Machine-learning estimates, not calculations

| Crystal | Method | Remark | Work of separation [J/m²] |
|---|---|---|---|
| hexagonal WC (10-11) on an orthorhombic NiSi (011) substrate | ML-r2SCAN+rVV10 | - | 3.7 |
| orthorhombic KO (010) on a tetragonal CuGaSe2 (110) substrate | ML-r2SCAN+rVV10 | - | 0.4 |
| cubic SnTe (110) on a rhombohedral LaAlO3 (11-20) substrate | ML-r2SCAN+rVV10 | - | 0.6 |
| rhombohedral Sr2NBr (10-14) on a rhombohedral KSmS2 (10-14) substrate | ML-r2SCAN+rVV10 | - | 1.2 |
| tetragonal BaNb7O9 (001) on a L12 ThRh3 (111) substrate | ML-r2SCAN+rVV10 | - | 1.7 |
| fcc Au (100) on a cubic LiZn (100) substrate | ML-r2SCAN+rVV10 | - | 2.4 |
| orthorhombic Ru5Si3 (110) on an orthorhombic NiSi (001) substrate | ML-r2SCAN+rVV10 | - | 4.2 |
| P63/mmc Mg(0001) on Fd-3m LaPt2(100) | ML-r2SCAN+rVV10 | - | 2.3 |
| fcc Al (100) on a L12 NbIr3 (100) substrate | ML-r2SCAN+rVV10 | - | 6.4 |
| Hf-ended HfB2 (0001) covered by Y (0001) | ML-r2SCAN+rVV10 | this method has passed no lab check, and failed one on pairs that react | 3.2 |
| cubic YbHg (110) on a tetragonal ZrSiS (001) substrate | ML-r2SCAN+rVV10 | - | 1.4 |
| Im-3m Ta(110) on Fm-3m NbN(100) | ML-r2SCAN+rVV10 | - | 3.3 |
| hexagonal Mg (0001) on a defect chalcopyrite ZnAl2Se4 (100) substrate | ML-r2SCAN+rVV10 | this method failed a lab check: work of separation | 0.5 |
| monoclinic Sr2Ru3O10 (100) on a tetragonal Bi2O2Se (112) substrate | ML-r2SCAN+rVV10 | this method failed a lab check: work of separation | 1.2 |
| CsCl-type PrHg (100) on an orthorhombic InPO4 (011) substrate | ML-r2SCAN+rVV10 | this method failed a lab check: work of separation | 2.9 |
| α-V3S (110) on an orthorhombic Ta5B6 (010) substrate | ML-r2SCAN+rVV10 | - | 4.8 |
| hexagonal Pd2Ge (11-21) on a chalcopyrite AgGaTe2 (110) substrate | ML-r2SCAN+rVV10 | this method failed a lab check: work of separation | 1.1 |
| rhombohedral Y2C (10-14) on a rhombohedral LaAlO3 (11-20) substrate | ML-r2SCAN+rVV10 | this method failed a lab check: work of separation | 1.7 |
| bcc Mo (100) on a hexagonal perovskite Ba5Nb4O15 (0001) substrate | ML-r2SCAN+rVV10 | this method failed a lab check: work of separation | 1.4 |
| rhombohedral Bi4Se3 (0001) on a hexagonal Mg (0001) substrate | ML-r2SCAN+rVV10 | - | 0.6 |
| R-3m PtCoO2(11-20) on Pnma Ca2GeO4(101) | ML-r2SCAN+rVV10 | this method failed a lab check: work of separation | 1.5 |
| L12 ThRh3 (110) on a tetragonal CuAl2 (110) substrate | ML-r2SCAN+rVV10 | - | 4.9 |
| trigonal BaZnO2 (01-12) on an orthorhombic PbZrO3 (001) substrate | ML-r2SCAN+rVV10 | - | 1.8 |
| hexagonal Re (10-10) on a tetragonal CdSnP2 (110) substrate | ML-r2SCAN+rVV10 | this method failed a lab check: work of separation | 2.9 |